crystal & space group & functional & direct optical absorption onset E$_{onset}$ at 10 μm⁻¹ [eV] \\
\hline
H$_6$Hg$_4$Os & R$\bar{3}$c & ML-r²SCAN shifted to the HSE06 gap + SOC & 1.7 \\
Br$_2$Cl$_4$LaTe$_2$Tl$_2$ & P31m & ML-r²SCAN+rVV10 shifted to the HSE06 gap & 2.0 \\
C$_9$H$_9$ClO$_3$ & P2$_1$ & ML-r²SCAN+rVV10 shifted to the HSE06 gap & 4.5 \\
KLaS2 & R-3m & ML-r²SCAN+rVV10 shifted to the HSE06 gap & 3.9 \\
Ag$_{12}$NbSe$_{13}$Y$_3$ & P$\bar{4}$3m & ML-r²SCAN shifted to the HSE06 gap & 2.9 \\
H$_{18}$OSe$_{20}$ & P$\bar{1}$ & ML-r²SCAN+rVV10 shifted to the HSE06 gap & 2.9 \\
As$_2$Sr$_6$Te$_3$ & I4/mmm & ML-r²SCAN+rVV10 shifted to the HSE06 gap & 2.5 \\
As$_4$O$_{21}$Sb$_2$Y$_6$ & I222 & ML-r²SCAN shifted to the HSE06 gap & 5.0 \\